These calculated values have been blurred a little, so none is exact

monoclinic ZrO2 (space group P21/c, no. 14), substitutional aluminum impurity at the zirconium site paired with a substitutional fluorine impurity at the oxygen site (Al_Zr–F_O) by approximate HSE06 => transition level ε(+1/0) measured from the VBM -0.04 eV
3C-SiC (space group F-43m), N on C's site next to a vacancy of C by approximate HSE06 => transition level ε(+3/+2) measured from the VBM 1.16 eV
diamond cubic Si (space group Fd-3m), Sb on Si's site next to interstitial Si by approximate HSE06 => transition level ε(+3/+2) measured from the VBM 0.24 eV
C (space group Fd-3m, no. 227), carbon vacancy paired with the hydrogen interstitial (V_C–H_i) by approximate HSE06 => transition level ε(+1/0) measured from the VBM 0.95 eV